Estimated by a model fitted to DFT

ML-predicted HSE06 run on 4H-SiC, Sb at a Si site beside an As atom occupying a Si site (remark: shallow levels aren't counted) finished: +2/0 level, VBM-referenced = 2.94 eV
estimated r2SCAN run on AlAs, diffusing La interstitials, q = +1, zinc-blende finished: energy barrier for diffusion (excluding formation) = 1.6 eV
ML-HSE06 run on baddeleyite-type HfO2, complex of tantalum substituting for hafnium and tungsten substituting for hafnium finished: Fermi-level-dependent binding energy at the host's own trapped hole's level = -0.27 eV
ML-HSE06 run on zinc-blende ZnS (space group F-43m), nearest-neighbour configuration of one Si atom in place of a host Zn atom and a single Si atom replacing Zn finished: energy released by the reaction Si_Zn(0) + Si_Zn(+2) → Si_Zn–Si_Zn(+2) = 0.63 eV
estimated HSE06 run on HfZrO4 (space group Pc), nearest-neighbour pair of a single In atom replacing Zr and Sc on the Hf sublattice, an ordered alloy (remark: shallow levels aren't counted) finished: ε(+1/0) referenced to the valence band edge = 0.49 eV
estimated r2SCAN run on C (space group Fd-3m), Pd substituting C and migrating via a C vacancy, q = -2, diamond-cubic finished: migration barrier = 7.93 eV
ML-predicted HSE06 run on InGaZnO4 (space group P2/m), In monovacancy as a nearest neighbour of the Lu-on-In substitution, an ordered alloy finished: binding energy for E_F pinned at the conduction band's bottom = 0.15 eV
ML-HSE06 run on diamond cubic Si (space group Fd-3m), nearest-neighbour configuration of Au occupying one Si site and the Be-on-Si substitution finished: energy released by the reaction Au_Si(+1) + Be_Si(-2) + 2 h⁺ → Au_Si–Be_Si(+1) = 1.7 eV
ML-estimated HSE06 run on wurtzite GaN, O_N-Cl_i pair (remark: shallow levels aren't counted) finished: +2/+1 level, VBM-referenced = 1.6 eV
estimated HSE06 run on bixbyite Sc2O3, interstitial Be next to interstitial Ni (remark: shallow levels aren't counted) finished: transition level for 0/-2 relative to the VBM = 5.48 eV
ML-estimated HSE06 run on hexagonal La2O3, K at an interstitial site as a nearest neighbour of Mo occupying one La site finished: defect-pair binding energy for Mo_La(-3) + K_i(+1) → Mo_La–K_i(-2) = 1.06 eV
ML-estimated HSE06 run on α-quartz SiO2, Li on Si's site next to interstitial N finished: complex binding energy, Li_Si(-3) + N_i(-1) → Li_Si–N_i(-4) = -1.68 eV
ML-predicted HSE06 run on rhombohedral LaAlO3 (space group R-3c), As on the La sublattice immediately neighbouring one Si atom in place of a host Al atom finished: binding energy (positive if they attract) (Fermi level at the valence band's top) = 0.05 eV
ML-predicted HSE06 run on diamond-cubic Ge (space group Fd-3m), interstitial Li next to interstitial N finished: binding energy for all-neutral constituents = 1.25 eV
estimated HSE06 run on periclase (MgO), B_Mg-Cl_i pair finished: binding energy of the -2 complex = 1.95 eV
surrogate HSE06 run on Si2N2O (space group Cmc21), complex of one Na atom in place of a host Si atom and the Zn-on-Si substitution at nearest-neighbour separation (remark: shallow levels aren't counted) finished: depth of the -1/-2 level below the CBM = 4.5 eV
ML-estimated HSE06 run on wurtzite BeO (space group P63mc), Cl_O substitution next to substitutional Se on the O sublattice (remark: shallow levels aren't counted) finished: -1/-3 level, VBM-referenced = 9.45 eV
surrogate HSE06 run on zinc-blende GaSb (space group F-43m), carbon atom occupying an antimony site next to lithium at a gallium site finished: binding energy (positive if they attract) (between neutral defects) = -0.18 eV
surrogate HSE06 run on theta-Al2O3 (space group C2/m), substitutional N on the O site directly beside the Be_Al substitutional defect finished: energy gain upon Be_Al(0) + N_O(+1) → Be_Al–N_O(+1) = 1.62 eV
ML-estimated HSE06 run on rutile GeO2, K at a site normally held by Ge directly beside one Ga atom in place of a host Ge atom finished: reaction energy gain for Ga_Ge(-1) + K_Ge(+1) → Ga_Ge–K_Ge(0) = 0.83 eV
ML-estimated r2SCAN run on GaAs (space group F-43m), C hopping via vacancies, zinc-blende, on As's site, paired with a vacancy of As, charge -2 finished: migration barrier = 2.58 eV
estimated HSE06 run on monoclinic ZrO2, Li on Zr's site next to a vacancy of O finished: binding energy (positive if they attract) (Li_Zr(-3) + v_O(+2) → Li_Zr–v_O(-1)) = 2.27 eV
ML-predicted HSE06 run on wurtzite AlN, sodium at an aluminum site next to a chlorine atom at an interstitial site (remark: shallow levels aren't counted) finished: +2/+1 thermodynamic level (from VBM) = 0.07 eV
ML-r2SCAN run on zinc-blende BAs, Hf_i^+3 finished: long-range migration barrier = 2.43 eV